Values estimated by a neural network:

[ML-r²SCAN] Bi2Sn3In8 in C2/m: Drude plasma frequency = 5.2 eV
[ML-r²SCAN] In3Pd2Mg in P-4m2: Drude plasma frequency = 6.6 eV
[ML-r²SCAN] RuCo6Fe in P-6m2: Drude plasma frequency = 4.6 eV
[ML-r²SCAN] BiPt14Y in P4/mmm: Drude plasma frequency = 3.7 eV
[ML-r²SCAN] In2TiMg5 in Amm2: Drude plasma frequency = 2.9 eV
[ML-r²SCAN] CdNi4Li in F-43m: Drude plasma frequency = 4.7 eV
[ML-r²SCAN] Ba4Si13Pd18PtRh in R-3m: Drude plasma frequency = 3.2 eV
[ML-r²SCAN] CoPd5Y2 in Cm: Drude plasma frequency = 2.9 eV
[ML-r²SCAN] Zr18Hf12Si5As10 in P-62m: Drude plasma frequency = 2.2 eV
[ML-r²SCAN] ZnCuMg14 in P-6m2: Drude plasma frequency = 5.8 eV
[ML-r²SCAN] Zn5Au in Cm: Drude plasma frequency = 7.7 eV
[ML-r²SCAN] Y6TeSe3S in Pca21: Drude plasma frequency = 2.0 eV